Machine-learning estimates, not calculations

[surrogate HSE06 hybrid DFT] diamond (carbon), substitutional Sc neighboring an interstitial F atom: binding energy (positive if they attract) (Sc_C(+1) + F_i(-1) → Sc_C–F_i(0)) = 3.25 eV